Read every value below as a machine-learned estimate of what the stated method would give, not as a calculation or measurement. Some random noise has been added.

Entry for Au(111) on WB(112) (α-MoB structure) with 11.3 atoms/nm² of H between them (remark: this method has passed no lab check, and failed one on pairs that react): estimated r2SCAN+rVV10 relaxed separation work = 1.32 J/m².
For an overlayer of Sn(100) on B-ended ZrB2(0001) (aluminium diboride structure) with 8.0 atoms/nm² of O at the buried interface (remark: this method has passed no lab check, and failed one on pairs that react), the estimated r2SCAN+rVV10 relaxed separation work is 1.0 J/m².
For the AgMg(110)/baddeleyite-type ZrO2(111) interface after the addition of 3.4e14 Cr atoms per square centimetre (remark: not checked against measurements), the relaxed work of separation (impurity left on the energetically preferred surface) at the estimated r2SCAN level of theory is about 0.6 J/m².
The table lists the estimated r2SCAN+rVV10 interfacial work of separation (both surfaces relaxed, impurity retained by the one that binds it more strongly) for Pt(111) on wolframite-type InTaO4(-111) with 4.9 atoms/nm² of O where the two meet (remark: this method failed a lab check: a work of adhesion's change between two substrates) as 0.6 J/m2.
When Tl(0001) deposited over Si at 0.88 monolayer coverage on aluminium diboride-type MgB2(10-11) (remark: this method has passed no lab check, and failed one on pairs that react) is treated with estimated r2SCAN+rVV10, the separation energy per unit area (after relaxation, impurity kept on the side that minimizes the energy) is 1.1 J/m².
According to estimated r2SCAN+rVV10, the relaxed film-substrate work of separation for a film of Au(111) on MoN-ended δ-MoN-type MoN(11-20) with an amount of H equivalent to 0.38 ML at the interface (remark: this method has passed no lab check, and failed one on pairs that react) equals about 1.6 J/m2.
Checked the estimated r2SCAN+rVV10 work of separation for W(110) in contact with Si-ended FeSi-type CoSi(111) across an interface containing C at 0.86 monolayer coverage (remark: this method has passed no lab check, and failed one on pairs that react) and got 3.26 J/m².
The entry for CuAu(101) bonded to ZrO2(001) (tetragonal zirconia structure) with 6.2e14 S atoms per square centimetre in between (remark: this method failed a lab check: a work of adhesion's change between two substrates) records the estimated r2SCAN+rVV10 relaxed film-substrate work of separation as 0.3 J/m².
The relaxed work of adhesion obtained with estimated r2SCAN for the Cu(111)/monoclinic tungsten trioxide-type WO3(010) interface after the addition of Mg impurities at 8.1e14 cm⁻² (remark: not checked against measurements) is 1.60 J/m².
Q: What is the estimated r2SCAN relaxed interfacial work of separation for Ta-ended ε-TaN-type TaN(0001) coated with Ag(111), with B at an areal density of 8.6 nm^-2 at the boundary (remark: not checked against measurements)? A: 2.0 J/m2.
With the estimated r2SCAN functional, the film-substrate work of separation (including relaxation, with the impurity remaining on the surface where it is more stable) for Rh(001) on LiNbO3(11-20) (lithium niobate structure) with N at a dose of 3.7e14 cm^-2 trapped beneath the film (remark: not checked against measurements) works out to 0.7 J/m2.
In estimated r2SCAN, the film-substrate work of separation (including relaxation, with the impurity remaining on the surface where it is more stable) associated with Al(111)/MgB-ended aluminium diboride-type MgB2(10-14) with F impurities at 1.2e15 cm⁻² between film and substrate (remark: not checked against measurements) is 0.57 J/m².
With estimated r2SCAN, the work of separation (relaxed, with the impurity staying on whichever surface gives the lower energy) for Cr(110) in contact with Pb-ended tetragonal perovskite-type PbTiO3(100) across an interface containing 13.3 atoms/nm² of N (remark: not checked against measurements) is 0.06 J/m2.
